Surrogate-model predictions

{"compound": "corundum (Al2O3)", "system": "Zr_Al-Ba_Al pair", "method": "surrogate HSE06", "binding energy (positive if they attract) (Ba_Al(-1) + Zr_Al(+1) → Ba_Al–Zr_Al(0)) [eV]": 0.9}
{"compound": "2H-WS2", "space_group": "P6_3/mmc", "system": "H_i-La_W pair", "method": "ML-predicted HSE06", "binding energy (positive if they attract) (Fermi level at the conduction band's bottom) [eV]": 0.82}